# Approximate values from a learned model for materials that may not exist (not first-principles results)

Within ML-HSEsol, triclinic KNa2CuAgAuAs2 in P-1, no. 2 (remark: without LO-TO splitting) is found to have a highest phonon wavenumber at q = 0 (without LO–TO splitting) of 279 cm^-1.